Values estimated by a neural network for known or invented materials:

Compound; Theory; Remark; n-SBH [eV]
6H-SiC (0001) contacted by Yb3Si5; ML-r2SCAN with HSE06 band edges; this method failed a lab check; 0.94
Rh2Sn on 3C-SiC(001); ML-r2SCAN with HSE06 band edges; this method failed a lab check; 0.84
c-BN (001) contacted by Au3Cu; ML-r2SCAN with HSE06 band edges; this method failed a lab check; 3.42
BP (110) contacted by VN; ML-r2SCAN with HSE06 band edges; this method failed a lab check; 1.44
AlGaAs2 (001) contacted by TiIr; ML-r2SCAN with HSE06 band edges; this method failed a lab check; 0.77
InAs (001) contacted by RhIn; ML-r2SCAN with HSE06 band edges; this method failed a lab check; -0.35
GaN (10-10) contacted by ScSb; ML-r2SCAN with HSE06 band edges; this method failed a lab check; 0.75
Ge (110) contacted by LaS; ML-r2SCAN with HSE06 band edges; this method failed a lab check; 0.74
TiB on ZnO(0001); ML-r2SCAN with HSE06 band edges; this method failed a lab check; -0.65
La3In on ZnO(0001); ML-r2SCAN with HSE06 band edges; this method failed a lab check; -0.26
AlP (001) contacted by TiCr2; ML-r2SCAN with HSE06 band edges; this method failed a lab check; 0.60
c-BN (001) contacted by Ti3Cu4; ML-r2SCAN with HSE06 band edges; this method failed a lab check; 3.10